Estimated by a model fitted to DFT

When the F_Se-Re_W pair in 2H-WSe2 (P63/mmc) is calculated with surrogate HSE06, the binding energy (positive if they attract) (F_Se(0) + Re_W(+1) → F_Se–Re_W(+1)) is 0.11 eV. When the nearest-neighbour pair of the Li_i defect and Sb substituting for Ge in germanium is calculated with ML-HSE06, the binding energy evaluated at the conduction band's bottom is -0.08 eV. We ran ML-estimated HSE06 on one Cu atom in an interstitial position as a nearest neighbour of one Ge atom in place of a host Al atom in alpha-Al2O3 and found that its binding energy with pair and constituents neutral is 3.66 eV. When the nearest-neighbour configuration of Fe at a site normally held by Hf and a vacancy on the Hf sublattice in HfO2 (Pca21) is calculated with ML-HSE06, the binding energy (positive if they attract) (Fe_Hf(-2) + v_Hf(-4) → Fe_Hf–v_Hf(-6)) is -1.04 eV.